Estimates for ideal, clean interfaces

Within ML-estimated r2SCAN+rVV10, trigonal La<sub>2</sub>O<sub>3</sub>(0001) on a cubic BaSe(100) substrate is found to have a work of separation W<sub>sep</sub> of 0.63 J m-2.
L12 VIr<sub>3</sub>(100) on a hexagonal Sc<sub>5</sub>Si<sub>3</sub>(10-10) substrate was studied in ML-estimated r2SCAN+rVV10, where its work of separation W<sub>sep</sub> equals 5.13 J m-2.
Within ML-estimated r2SCAN+rVV10, Fd-3m YNi2(110) on Cmc21 MoP2(010) is found to have a work of separation W<sub>sep</sub> of 3.18 J m-2.
Within ML-estimated r2SCAN+rVV10, cubic Ir<sub>3</sub>Ge<sub>7</sub>(100) on an antiperovskite Na<sub>3</sub>OCl(100) substrate (remark: this method failed a lab check: work of separation) is found to have a work of separation W<sub>sep</sub> of 1.26 J m-2.
Pm-3m SrHg(110) on P4mm BaTiO3(100) was studied in ML-estimated r2SCAN+rVV10 (remark: this method failed a lab check: work of separation), where its work of separation W<sub>sep</sub> equals 1.89 J m-2.
TaN(10-10) [P-6m2] on an orthorhombic RuAs<sub>2</sub>(101) substrate was studied in ML-estimated r2SCAN+rVV10 (remark: this method failed a lab check: work of separation), where its work of separation W<sub>sep</sub> equals 1.36 J m-2.
Within ML-estimated r2SCAN+rVV10, hexagonal C(0001) on a tetragonal AlInAs<sub>2</sub>(100) [zincblende (110)] substrate (remark: this method failed a lab check: work of separation) is found to have a work of separation W<sub>sep</sub> of 0.25 J m-2.
Ca(001) on TiN(110) (rock salt structure) was studied in ML-estimated r2SCAN+rVV10 (remark: this method has passed no lab check, and failed one on pairs that react), where its work of separation W<sub>sep</sub> equals 2.52 J m-2.
orthorhombic IrGe(011) on a cubic MgS(100) substrate was studied in ML-estimated r2SCAN+rVV10 (remark: this method failed a lab check: work of separation), where its work of separation W<sub>sep</sub> equals 0.76 J m-2.
Within ML-estimated r2SCAN+rVV10, WC-type ZrTe(10-10) on a pyroxene-type BiGaO<sub>3</sub>(001) substrate (remark: this method failed a lab check: work of separation) is found to have a work of separation W<sub>sep</sub> of 0.29 J m-2.
Within ML-estimated r2SCAN+rVV10, Pmn21 Cu2MgSiS4(010) on R-3m KLaO2(10-14) is found to have a work of separation W<sub>sep</sub> of 0.45 J m-2.
orthorhombic BaBr<sub>2</sub>(100) on a monoclinic TaON(100) substrate was studied in ML-estimated r2SCAN+rVV10, where its work of separation W<sub>sep</sub> equals 0.95 J m-2.